Neural-network predictions for materials that may not exist (not calculations):

With ML-r2SCAN+D4, we obtain for an ordered PTe0.5S2.5(100) slab in Cmcm, orthorhombic a surface energy of 0.10 J/m2.

With ML-r2SCAN+rVV10, we obtain for the (311) surface of PtRuAs8F24 in Cmm2 a surface energy of 0.16 J/m2.

Calculations on a BaBi2B4O10(010) slab in P2_1/c, monoclinic with ML-r²SCAN yield a surface energy of 0.57 J/m2.

Calculations on the (001) surface of Sc16In7GaS4 in Cm with ML-r²SCAN yield a surface energy of 1.12 J/m2.